trigonal O8P2PaRb2 (#147)
functional: ML-r²SCAN
bulk elastic modulus: 46 GPa

orthorhombic Ag2InIr3 (#65)
functional: ML-r²SCAN
bulk elastic modulus: 196 GPa

tetragonal CuO4Y2 (#139)
functional: ML-r2SCAN+rVV10
bulk elastic modulus: 164 GPa

orthorhombic Ca5N4Zn2 (#64)
functional: ML-r²SCAN
bulk elastic modulus: 72 GPa

tetragonal BiLa6Sn (#123)
functional: ML-r²SCAN
bulk elastic modulus: 42 GPa

monoclinic N2Si2Yb3 (#11)
functional: ML-r²SCAN
bulk elastic modulus: 88 GPa

BiPd2Te3 (P63/mmc)
functional: ML-r2SCAN+rVV10
bulk elastic modulus: 72 GPa

tetragonal Ba4O4Pb (#107)
functional: ML-r²SCAN
bulk elastic modulus: 53 GPa

orthorhombic PrSc12Y2Zr24 (#73)
functional: ML-r²SCAN
bulk elastic modulus: 73 GPa

CaMnSb3 (Pbcm)
functional: ML-r2SCAN+rVV10
bulk elastic modulus: 47 GPa

monoclinic CK2N4O5 (#4)
functional: ML-r²SCAN
bulk elastic modulus: 18 GPa

monoclinic CoCuSe4 (#14)
functional: ML-r²SCAN
bulk elastic modulus: 84 GPa

orthorhombic As2Pt4Se9 (#38)
functional: ML-r2SCAN+rVV10
bulk elastic modulus: 45 GPa

orthorhombic BGdZn (#62)
functional: ML-r2SCAN+rVV10
bulk elastic modulus: 93 GPa

monoclinic Ba3In2Se6 (#15)
functional: ML-r2SCAN+rVV10
bulk elastic modulus: 32 GPa

cubic AgFe2IrLa4Ni10 (#216)
functional: ML-r²SCAN
bulk elastic modulus: 122 GPa